Machine-learning estimates, not calculations

Formula; Symmetry; Case; Functional; Remark; Result
Sc2O3; Ia-3; Nb migration by the vacancy mechanism, bixbyite, on Sc's site, paired with a vacancy of Sc, charge -2; ML-estimated DFT-r2SCAN; -; migration barrier 3.18 eV
4H-silicon carbide; -; N-In pair (N_i–In_Si); ML-estimated DFT-HSE06; -; pairing energy (> 0 is attractive) for neutral defects 1.39 eV
IGZO; No. 10; Be-Be pair (Be_In–Be_Ga), long-range-ordered alloy; ML-estimated DFT-HSE06; -; pairing energy (> 0 is attractive) for E_F = E_v + E_g/2 -0.28 eV
cubic diamond (carbon); -; Ge-Cl pair (Ge_C–Cl_C); ML-predicted DFT-HSE06; -; pairing energy (> 0 is attractive) for Cl_C^{0} + Ge_C^{0} ⇌ (Cl_C–Ge_C)^{0} 0.55 eV
germania; No. 136; I hopping between interstitial positions, rutile, 1+ charge state; ML-estimated DFT-r2SCAN; -; migration barrier 0.94 eV
gallium(III) arsenide; -; F-Si pair (F_i–Si_As); ML-DFT-HSE06; -; pairing energy (> 0 is attractive) for n-type limit, E_F = E_c -0.26 eV
ceria (CeO2); Fm-3m; Ti on Ce's site next to Ti on Ce's site; estimated DFT-HSE06; -; pairing energy (> 0 is attractive) for Ti_Ce^{0} + Ti_Ce^{0} ⇌ (Ti_Ce–Ti_Ce)^{0} 0.45 eV
wurtzite GaN; P63mc; Ca on Ga's site next to Ge on Ga's site; ML-predicted DFT-HSE06; shallow levels aren't counted; (+/0) thermodynamic transition level above the valence band edge 0.18 eV
germanium; -; O-S pair (O_i–S_Ge); ML-estimated DFT-HSE06; -; pairing energy (> 0 is attractive) for neutral defects 0.62 eV
2H-tungsten diselenide; No. 194; Ti-C pair (Ti_W–C_W); surrogate DFT-HSE06; shallow levels aren't counted; acceptor ionization energy (0/-) 0.15 eV
ZrSiO4; I41/amd; Te on O's site next to Te on O's site; surrogate DFT-HSE06; -; pairing energy (> 0 is attractive) for Te_O^{2+} + Te_O^{2+} ⇌ (Te_O–Te_O)^{4+} 0.52 eV
rutile titania; No. 136; Te-Nb pair (Te_O–Nb_Ti); estimated DFT-HSE06; -; pairing energy (> 0 is attractive) for Nb_Ti^{+} + Te_O^{6+} ⇌ (Nb_Ti–Te_O)^{7+} -0.16 eV